Estimates, from a fitted model

# ML-estimated melting temperature [kelvin]; ML-estimated isotropic shear modulus [GPa]
Fe2Gd4Ge2Se4O9 is 1600, 41.3
CaCl2O6 is 600, 12.7
AsCrS3 is 980, 26.1
CeIn is 1500, 23.3
PS4 is 490, 7.0
AgLu3ICl9 is 920, 9.2
SnTl3Br5 is 620, 8.2
Zr5Sb0.6Sn2.4 is 2200, 56
Cs4Ge9 is 880, 11.4
ReKS4 is 870, 8.4
YbNaSe2S8 (P-1, #2) is 700, 10.1
PdMn3Zr2 is 1700, 64
WPb3K3N3O15 is 790, 12.9
Fe3Ga8Li10O20 is 1500, 53
Ti3IrO8 is 1800, 93
ZnCl is 560, 9.2
Ho26Ir8Al9 (P4/mbm) is 1500, 35.3
Yb4Cl3 (R-3m, #166) is 1200, 18.2
CeSi3 (Pm-3m, #221) is 1700, 60
GaRbH4 is 470, 6.0
Si2IrW2 is 2100, 110
Be2Zr is 1900, 88
SeF4 (selenium tetrafluoride) is 250, 7.0
SmCs3F6 is 1200, 11.0